These calculated values have been blurred a little, so none is exact

[approximate HSE06] 4H-SiC, complex of a vacant Si site and interstitial H (remark: v_Si–H_i can rearrange into a lower defect; v_Si can rearrange into a lower defect): binding energy of the pair in charge state -1 = 4.61 eV